Machine-learning estimates, not calculations

crystal & space group & system & method & remark & result \\
\hline
wurtzite GaN & - & complex of one Al atom in place of a host Ga atom and Se at a site normally held by N at nearest-neighbour separation & ML-estimated HSE06 & - & neutral-state association energy -0.09 eV \\
4H-SiC & - & boron substituting for carbon beside gold replacing a carbon atom & estimated HSE06 & shallow levels aren't counted & transition level above valence band (-2/-3) 3.02 eV \\
ZnS & F-43m & mobile interstitial Re in the +3 charge state, zinc-blende & ML-predicted r2SCAN & - & kinetic barrier to long-range diffusion 1.27 eV \\
cubic GaAs & - & substitutional Ti on the Ga site directly beside one S atom in place of a host As atom & surrogate HSE06 & - & complex binding energy for total charge +1 0.19 eV \\
monoclinic HfO2 & P21/c & Ta on Hf's site next to interstitial Li & ML-estimated HSE06 & shallow levels aren't counted & +1/0 level below the conduction band minimum 0.91 eV \\
SiGe, ordered as zinc blende (the real alloy is random) & - & nearest-neighbour pair of interstitial O and an interstitial Co atom & ML-predicted HSE06 & - & Fermi-level-dependent binding energy at the conduction band's bottom 0.37 eV \\
zinc-blende GaP & - & Cd occupying one Ga site next to Be at a site normally held by Ga & ML-estimated HSE06 & - & binding energy of the neutral pair -0.29 eV \\
h-BN & P63/mmc & first-neighbour pair formed by a vacant B site and Ga occupying one B site & ML-predicted HSE06 & - & equilibrium binding energy at mid-gap 1.52 eV \\
tetragonal SrTiO3 & - & 1NN complex of one S atom in place of a host O atom with Mn at an interstitial site & ML-estimated HSE06 & - & association energy for S_O(+2) + Mn_i(+3) → S_O–Mn_i(+5) 0.11 eV \\
tetragonal SnO & - & substitutional Zr on the Sn sublattice beside C substituting for Sn & ML-HSE06 & - & binding energy associated with C_Sn(+2) + Zr_Sn(0) → C_Sn–Zr_Sn(+2) 0.28 eV \\
InGaZnO4 & P2/m & 1NN complex of Se occupying one O site with substitutional Se on the O site, an ordered alloy & ML-estimated HSE06 & - & binding energy with pair and constituents neutral 0.23 eV \\
θ-Al2O3 & - & Re_Al + V_Al complex with charge -4 & surrogate HSE06 & - & long-range migration barrier 2.68 eV \\